Estimates, from a fitted model

For each compound: ML-estimated C11 [GPa]; ML-estimated thermal conductivity κ [W/(m K)]; ML-estimated highest phonon frequency [cm-1]; ML-estimated bulk modulus [GPa]
Ca0.12Mn2.43Al1.93In0.05Fe0.47Si3O12 | 306 4.06 1013 180
MgNi2B2C | 289 26.7 1079 170
NdCuO3 (P6_3cm, #185) | 198 4.29 637 140
La2CeP3 | 143 1.80 278 80
Li3YbO3 | 183 4.77 679 100
Mo5SiB1.8C0.2 | 479 22.6 618 280
SbTe2 | 65 6.0 163 35
Ta0.03Nb0.97C0.969 | 676 58 578 300
Pt3MnNb2O9 | 246 2.83 767 170
YMn2AlCo2 | 173 4.21 343 110
Cs4Li2Sc2CuBr14 | 26.4 0.52 293 16
KLiSeO4 | 50 1.61 939 28
Al0.99Si0.01 | 110 210 323 78
Mn0.98Ni0.02 | 162 5.7 311 130
RbHgI3 | 25.9 0.305 168 13
K2Mn3Al2CO11 | 151 2.36 1302 69